Machine-learning estimates, not calculations

compound & space group & system & functional & remark & result \\
\hline
α-Al2O3 & - & Mo on Al's site next to P on Al's site & surrogate HSE06 & - & energy lowering upon pairing, Mo_Al(+3) + P_Al(+2) → Mo_Al–P_Al(+5) -2.18 eV \\
polar orthorhombic HfO2 & - & Lu on Hf's site next to interstitial Cr & estimated HSE06 & - & binding energy when E_F lies at the conduction band's bottom -0.17 eV \\
α-quartz SiO2 & - & Sn_Si-Zn_Si pair & ML-estimated HSE06 & shallow levels aren't counted & transition level above valence band (0/-1) 2.03 eV \\
2H-AlN & - & arsenic in place of one nitrogen atom paired with a Be_Al substitution & ML-HSE06 & - & binding energy (positive if they attract) (between neutral defects) 1.89 eV \\
β-Ga2O3 & C2/m & nearest-neighbour configuration of interstitial Co and a single Al atom replacing Ga & estimated HSE06 & - & defect-pair binding energy for Al_Ga(0) + Co_i(+2) → Al_Ga–Co_i(+2) -0.04 eV \\
3C-SiC & F-43m & 1NN complex of Be substituting for Si with substitutional Pd on the Si site & estimated HSE06 & - & binding energy (positive if they attract) (Be_Si(0) + Pd_Si(0) → Be_Si–Pd_Si(0)) 0.89 eV \\
wurtzite GaN & P63mc & B_Ga substitution next to Sr substituting for Ga & surrogate HSE06 & - & complex binding energy, B_Ga(0) + Sr_Ga(+1) → B_Ga–Sr_Ga(+1) 1.07 eV \\
monoclinic ZrO2 & - & Y_Zr-Ni_i complex & ML-estimated HSE06 & - & binding energy of the neutral pair 3.16 eV \\